## amorphous tellurium zirconium zinc hafnium oxide (Zr/(Te+Zr+Zn+Hf) = 0.23, Zn/(Te+Zr+Zn+Hf) = 0.21, Hf/(Te+Zr+Zn+Hf) = 0.04)
ML-r2SCAN with HSE06's shift results
remark: a learned potential made the glass; this method failed a lab check
refractive index n at λ = 633 nm: 2.099

## a-HfScSiON (31.8 at.% Hf, 6.4 at.% Sc, 1.6 at.% Si, 27.7 at.% O and 32.5 at.% N)
ML-r2SCAN with HSE06's shift results
remark: a learned potential made the glass; this method failed a lab check
refractive index n at λ = 633 nm: 2.480